Re/β-Ga2O3 (010) by ML-r²SCAN with HSE06 band edges (remark: this method failed a lab check) → Schottky barrier height for electrons 0.57 eV
ScSe/c-BN (110) by ML-r²SCAN with HSE06 band edges (remark: this method failed a lab check) → Schottky barrier height for electrons 2.61 eV
ZrCr2/GaAs (100) by ML-r²SCAN with HSE06 band edges (remark: this method failed a lab check) → Schottky barrier height for electrons 0.55 eV
ScCo on c-BN(110) by ML-r²SCAN with HSE06 band edges (remark: this method failed a lab check) → Schottky barrier height for electrons 2.97 eV